{"formula": "IrSi/CdSe(000-1) interface", "xc": "ML-DFT (r2SCAN)", "interfacial energy per unit area (γ_int) [J/m²]": 1.51}
{"formula": "VSn2 on GaSb(001)", "xc": "ML-DFT (r2SCAN)", "interfacial energy per unit area (γ_int) [J/m²]": 0.74}
{"formula": "TiIr3 on InAlAs2(001)", "xc": "ML-DFT (r2SCAN)", "interfacial energy per unit area (γ_int) [J/m²]": 0.87}
{"formula": "Ta2AlC on ZnO(0001)", "xc": "ML-DFT (r2SCAN)", "interfacial energy per unit area (γ_int) [J/m²]": -3.33}